ML estimates (not calculations).

Task: estimate the ML-r2SCAN+rVV10 with HSE06 band edges result for the cubic TiW (100) [bcc (100)]/rhombohedral LaAlO$_3$ (01$\bar{1}$2) interface (remark: this method failed a lab check).
Answer: electron injection barrier 1.76 eV

Q: What does ML-HSE06 hybrid DFT give for Sr$_5$Ca$_3$Mn$_7$RuO$_{24}$ [Cm]?
A: The predicted bandgap is 0.36 eV.

Q: What does ML-r2SCAN+rVV10 give for amorphous In49Ge28Ga23 oxide (remark: a learned potential made the glass)?
A: The energy of formation ΔE$_f$ is -1.82 eV/atom.

Q: What does ML-HSE06 hybrid DFT give for the Ca$_4$H$_{12}$I$_3$Cl$_9$O$_4$(001) surface [Pnma] (from the bulk band edges)?
A: The ionization energy is 7.36 eV.

Q: What does ML-r2SCAN+rVV10 give for GdYAg2I7Br [C2]?
A: The hole mass is 1.10 m0.

Q: What does an ML model of a learned potential give for amorphous As36Sb12S52?
A: The ρ$_{mass}$ is 3.45 g/cc.

Q: What does ML-r2SCAN+rVV10 give for a neutral Th vacancy in Th8Si3IrS4 [R-3m] (Th-rich)?
A: The E$_f$ is 3.40 eV.

Q: What does ML-r2SCAN meta-GGA give for FeIn$_3$ [P2$_1$/m]?
A: The G-modulus is 26.1 GPa.

Task: estimate the ML-r2SCAN+U result for Mg17Ni18RhO36 [P-1].
Answer: bulk elastic modulus 189 GPa

Task: estimate the ML-r2SCAN on a learned potential's paths result for Si migration by the vacancy mechanism in YSi2 [P6422] (path: the easiest).
Answer: diffusion energy barrier 0.29 eV

Task: estimate the ML-r2SCAN meta-GGA result for the (0001) surface of Fe3Al2Ga [P-3m1].
Answer: surface energy per unit area 1.72 J m-2

Task: estimate the ML model of a dielectric-dependent hybrid with spin–orbit coupling result for YInO3/LaScO3 on SrTiO3(001) (remark: this method failed a lab check).
Answer: E$_v$(YInO$_3$) - E$_v$(LaScO$_3$) 0.17 eV

Q: What does ML-r2SCAN meta-GGA give for Tl$_3$Ge$_2$B$_3$Se$_{11}$S$_2$ [P$\bar{1}$]?
A: The ε$_∞$ is 6.90.

Q: What does ML-r2SCAN with HSE06 band edges give for the Er$_5$Si$_3$/Si (110) interface, with segregated Ca (remark: this method failed a lab check; 4f levels left out)?
A: The electron injection barrier is 0.34 eV.

Q: What does ML-PBE0 give for Zr-site Y in ordered Zr$_{0.5}$Ti$_{0.5}$O$_2$ [I4$_1$/amd] (remark: further charges may be stable)?
A: The transition level ε(0/-) measured from the VBM is 0.76 eV.

Q: What does an ML model of a dielectric-dependent hybrid with spin–orbit coupling give for the junction between KTa$_{0.75}$Nb$_{0.25}$O$_3$ and PbTiO$_3$ on KTaO$_3$(001) (remark: this method failed a lab check)?
A: The E$_v$(KTa$_{0.75}$Nb$_{0.25}$O$_3$) - E$_v$(PbTiO$_3$) is -1.15 eV.

Q: What does ML-r2SCAN meta-GGA give for Ge$_2$Au$_4$Y [I4/mmm]?
A: The Drude plasma frequency is 4.95 eV.

Task: estimate the ML-r2SCAN+rVV10 result for glassy P$_{0.44}$Hf$_{0.37}$B$_{0.19}$O$_x$ (remark: a learned potential made the glass).
Answer: energy of formation ΔE$_f$ -2.93 eV/atom

Task: estimate the ML-r2SCAN meta-GGA result for the CaB$_2$TeO$_6$(120) surface [P$\bar{1}$].
Answer: ionization energy 6.22 eV

Q: What does ML-r2SCAN+rVV10 give for a CaF2-type NiSi$_2$ (111)/tetragonal BaSrTi$_2$O$_6$ (110) [perovskite (100)] junction (remark: this method failed a lab check)?
A: The interface separation energy is 1.45 J m-2.

Task: estimate the ML-r2SCAN meta-GGA result for glassy Ge–Se–S (40 at.% Ge, 14 at.% Se and 46 at.% S) (remark: a learned potential made the glass).
Answer: ε(0) 10.7

Task: estimate the ML-r2SCAN with HSE06 band edges result for a native O interstitial in zircon TbVO$_4$ (in the growth that favours it most) (remark: further charges may be stable).
Answer: E$_{form}$ (E$_F$ at midgap) 2.62 eV

Q: What does ML-r2SCAN with HSE06 band edges give for a H interstitial defect in BaBi$_2$Ta$_2$O$_9$ [Cmc2$_1$] (in the growth that favours it most) (remark: further charges may be stable)?
A: The E$_{form}$ (E$_F$ at midgap) is -0.09 eV.

Task: estimate the ML-r2SCAN+rVV10 with HSE06 band edges result for monolayer PbI2 on Pb(100) (remark: this method failed a lab check).
Answer: electron injection barrier -0.24 eV